According to ML-DFT-r2SCAN, monoclinic LiLaS2 in P2_1/c has a shear modulus of 33 GPa.
At the ML-r2SCAN+rVV10 level, bilayer CdCl2 (space group 166) (remark: this method failed a lab check) shows an interlayer separation energy of 0.18 J/m².
According to ML-DFT-HSE06, monoclinic CaCdZr2O6 in C2/m has a predicted E_g of 4.9 eV.
At the ML-r2SCAN+rVV10 with HSE06 band edges level, LiBr(100) grown on AgAlO2(10-10), fit 2 shows a hole barrier from LiBr into AgAlO2 of -0.3 eV.